Read every value below as a machine-learned estimate of what the stated method would give, not as a calculation or measurement. Some random noise has been added.

With ML-predicted r²SCAN, the segregation energy for CuSe₂ (relaxed from COD 4105298) on Ge(111) with S on a host lattice site at the interface (remark: an idealized interface) is about -1.39 eV.
Applied to Ta(110) bonded to TiO2-terminated cubic perovskite-structured SrTiO₃(001) with an amount of B equivalent to 0.45 ML in between (remark: this method failed a lab check: a work of adhesion's change between two substrates), ML-predicted r²SCAN+rVV10 gives the impurity-modified work of separation as 2.9 J m⁻².
ML-predicted r²SCAN+rVV10 | Ag(001) bonded to Al₂O₃(0001) (corundum type) with 10.2 atoms of B per square nanometre in between (remark: this method failed a lab check: a work of adhesion's change between two substrates) | relaxed work of separation | 1.4 J m⁻²
For the segregation energy (best interface site versus semiconductor bulk, negative values favour pile-up) for the vanadium interstitial located at the Si(111)/ScSi boundary (remark: an idealized interface), the ML-predicted r²SCAN value is about -1.79 eV.
Checked the ML-predicted HSE06 binding energy (positive if they attract) (between neutral defects) for the Pd-Co pair (Pd_i–Co_i) in h-boron nitride and got about 2.38 eV.
The ML-predicted r²SCAN+rVV10 separation energy per unit area (after relaxation, impurity kept on the side that minimizes the energy) for Ti-terminated Mn5Si3-structured Ti₅Si₃(0001) covered first with C at an areal density of 12.5 nm^-2 and then with Ag(001) (remark: this method has passed no lab check, and failed one on pairs that react) is 1.2 J m⁻².
At the ML-predicted HSE06 level, the binding energy (positive = bound) for neutral pair from neutral constituents for a B-for-Ga substitution next to an interstitial Cr atom (B_Ga–Cr_i) in zinc-blende GaSb is 1.1 eV.
Density functional theory with ML-predicted HSE06 puts the E_bind (neutral defects, positive means attraction) for the Zn–In complex (Zn_i–In_Ge) in zinc-blende SiGe (No. 216, atomically ordered alloy) at 1.48 eV.
Within ML-predicted HSE06, the binding energy (positive if they attract) (between neutral defects) for interstitial Cl next to interstitial Zr in cubic Sc2O3 (Ia-3) comes to 5.27 eV.
Q: What is the ML-predicted HSE06 binding energy (neutral defects, > 0 is attractive) for the Te–Cu complex (Te_O–Cu_i) in rutile SnO2? A: 0.1 eV.
For a zinc–platinum defect pair (Zn_Ge–Ptᵢ) in diamond-cubic germanium (Fd3̄m, cubic), ML-predicted HSE06 gives the binding energy (positive if they attract) (between neutral defects) as 1.4 eV.
When a pair made of Ca on the Hf site and Pd at an interstitial site in o-hafnium oxide (Pca2_1, no. 29) is treated with ML-predicted HSE06, the binding energy (positive if they attract) (between neutral defects) is about 5.4 eV.
Entry for P on Ge's site next to Sr on Ge's site in zinc-blende SiGe (F-43m, an ordered alloy): ML-predicted HSE06 binding energy Eb (isolated defects minus complex) for neutral pair from neutral constituents = about 1.35 eV.
The table lists the ML-predicted HSE06 pairing energy (positive means attraction) for neutral pair from neutral constituents for the W-Nb pair (W_i–Nb_i) in ceria (CeO2) as 0.67 eV.
Our ML-predicted r²SCAN+rVV10 estimate of the work of separation (relaxed separated slabs minus the joined interface, per unit area, with the impurity on its preferred side) for an interface holding P at 6.2 atoms per nm² between Al(111) and tugarinovite-structured MoO₂(010) (remark: this method has passed no lab check, and failed one on pairs that react) is 2.7 J m⁻².
Density functional theory with ML-predicted r²SCAN puts the minimum segregation energy (interface minus semiconductor interior, at the most favourable site) for the Se_Si substitutional defect where Sr (fcc) meets SiGe(100) (remark: an idealized interface) at -3.45 eV.
